Fr₂SbH (Cmcm) by ML-r²SCAN → electronic permittivity by r2SCAN 5.2
CaB₂TeO₆ (P-31c) by ML-HSE → electronic permittivity 3.6
DyMoO₃ (Pnma) by ML-r2SCAN+U and HSE06 → electronic permittivity 5.2
MgFe₃Se₄ (Cm) by ML-r2SCAN+U and HSE06 → electronic permittivity 6.0
BaCa₂Y₆O₁₂ (P-6) by ML-r²SCAN → electronic permittivity 4.0
BaTeF (C2/m) by ML-r²SCAN → electronic permittivity by r2SCAN 4.7
Sr4CuRe2O12 (R-3m) by ML-HSE → electronic permittivity 4.6
NH₄Na₂Tl₃Be₂InFeF₁₄ (P1) by ML-r²SCAN → electronic permittivity by r2SCAN 2.7
ZnBe₂Se₃ (I-4m2) by ML-r²SCAN → electronic permittivity by r2SCAN 5.9
Rb₃Ca₂BrF₁₂ (Fddd) by ML-HSE → electronic permittivity 2.2
Ba₃Sr₃La₂In₂P₈ (Pnnm) by ML-r²SCAN → electronic permittivity 9
KLaS2 (R-3m) by ML-r2SCAN+rVV10 and HSE06 → electronic permittivity 4.3
NaCeF₄ (Pnma) by ML-r2SCAN+U and HSE06 → electronic permittivity 2.3
cesium perchlorate (P-4c2) by ML-r2SCANh → electronic permittivity 2.1
Mg₃Ti₂Ga₃Fe₃Cu₄O₂₀ (P4₁22) by ML-r2SCAN+U and HSE06 → electronic permittivity 4.4
ScGaO₃ (Pnma) by ML-r²SCAN → electronic permittivity by r2SCAN 4.5
InGaAl2Se6 (C2/c) by ML-r²SCAN → electronic permittivity by r2SCAN 6.6
ZrTiSn (F-43m) by ML-r²SCAN → electronic permittivity 20
SrCu₃Mn₄O₁₂ (Im-3) by ML-PBEsol+U → electronic permittivity 13
PdZr₇O₁₆ (P1) by ML-r²SCAN → electronic permittivity by r2SCAN 5.7
Zn₂NiSiTe₄ (I-42m) by ML-HSEsol → electronic permittivity 10
sodium beryllate (P2₁/c) by ML-r²SCAN → electronic permittivity 2.5
MnHPO₃ (P2₁/c) by ML-HSE06, on the structure from r2SCAN+U → electronic permittivity 2.8
Hf₄UV₃Br₂₄ (F-43m) by ML-r2SCAN+U+rVV10 and PBEsol+U → electronic permittivity 4.1